# Predictions of a model fitted to DFT for possibly hypothetical materials

When amorphous As60Al25Ni15 oxide is calculated with an ML model of a learned potential, the density is 3.40 g/cm³.

When FrCs2Li3Mg3Se6 in I-4m2 (temperature: 300) is calculated with ML-r2SCAN+rVV10, the mean lattice thermal conductivity with one isotope of each element at 300 K by the Boltzmann equation in r2SCAN is 1.47 W/(m K).

When CoU2O in C2/m is calculated with ML-r2SCAN, the formation energy is -1.26 eV/atom.

When a (010)-oriented surface of Pt2RhTe6 in C2/m is calculated with ML-r2SCAN+rVV10, the work function is 4.92 eV.

When a (001)-oriented surface of Er2Zn(SeO4)2(TeO3)2 in P-1 (from the bulk band edges) is calculated with ML-r2SCAN (remark: 4f levels left out), the ionization energy is 7.03 eV.

When La3CGeSe7 in P6_3 is calculated with ML-r2SCAN+rVV10, the mean lattice thermal conductivity with one isotope of each element at 300 K by the Boltzmann equation in r2SCAN is 1.08 W/(m K).

When the Si0.4375Ge0.5625/Ge0.90625Sn0.09375 interface, pseudomorphic on Si(110) is calculated with ML-HSE06 + spin-orbit coupling (remark: this method failed a lab check), the hole barrier from the first layer into the second is -0.69 eV.

When a MoSr gate on a-HfSiO4 is calculated with ML-r2SCAN (remark: a learned potential made the glass), the unrelaxed work of separation is 2.34 J/m².

We ran ML-r2SCAN on Cr and Y on each other's sites in YCrC2 in Pnma (charge: 0) and found that its energy to exchange two nearby atoms is 4.12 eV.

When SbAsO2Se in R3m is calculated with ML-r2SCAN+rVV10, the bulk modulus is 28.9 GPa.

When Y5Cu2Te2 in Cmce is calculated with ML-r2SCAN+rVV10, the predicted band gap is 0.00 eV.

We ran ML-r2SCAN on TaTi6Si4C3 in Pmmn and found that its formation energy is -0.81 eV/atom.

We ran ML-r2SCAN on Ti20Ga3Co24Pd in Cm and found that its shear modulus is 90 GPa.

We ran ML-r2SCAN with HSE06 band edges on interstitial H in GaIn2N3 in Cc (in the growth that favours it most) (remark: further charges may be stable) and found that its formation energy with Fermi level in mid gap is 0.33 eV.

When the cubic Li2O(111)/monoclinic InGa3N4(010) [wurtzite (11-20)] interface is calculated with ML-r2SCAN+rVV10 with HSE06 band edges, the valence offset (film less substrate) is -1.28 eV.

When a (0001)-oriented surface of thulium (Tm) in R-3m is calculated with ML-r2SCAN+rVV10, the work function is 3.57 eV.

We ran ML-r2SCAN on palladium selenate (PdSeO4) in C2/c and found that its predicted band gap is 1.67 eV.

When a largely disordered Zr3Pt gate on a-ZrO2, with 4.5 interfacial O atoms per nm² is calculated with ML-r2SCAN (remark: a learned potential made the glass), the unrelaxed work of separation is 4.12 J/m².

When melt-quenched amorphous Si0.57Ta0.22Nb0.12H0.09 (mass density 2.463 g cm⁻³) is calculated with ML-r2SCAN+rVV10 (remark: a learned potential made the glass), the Young's modulus is 167 GPa.

When Ge/In0.3125Al0.6875P on GaAs(001) is calculated with ML-HSE06 + spin-orbit coupling (remark: this method failed a lab check), the electron barrier from the first layer into the second is -0.07 eV.

We ran ML-r2SCAN on Ta3Mn25V2Pt30 in P4/nmm and found that its formation energy is -0.68 eV/atom.

We ran ML-r2SCAN with HSE06 band edges on Cl on O's site in SrHfO3 in Pnma (in the growth that favours it most) (remark: further charges may be stable) and found that its formation energy with Fermi level in mid gap is 0.67 eV.

When melt-quenched amorphous S0.44Ge0.39Sb0.17 is calculated with ML-r2SCAN with HSE06's shift (remark: a learned potential made the glass; this method failed a lab check), the predicted Tauc gap is 0.72 eV.

We ran ML-r2SCAN on Y4HgMo3O16 in P2/c and found that its formation energy is -2.80 eV/atom.